Machine-learning estimates, not calculations

monoclinic HfO2 (P21/c), nearest-neighbor pair of substitutional Li on the Hf sublattice and a Be_Hf substitution; surrogate HSE06 (remark: shallow levels aren't counted); transition level for -1/-2 relative to the VBM: 1.76 eV
4H-SiC, Pd on C's site next to Sb on Si's site; estimated HSE06 (remark: shallow levels aren't counted); (0/-1) level measured from the valence band maximum: 2.26 eV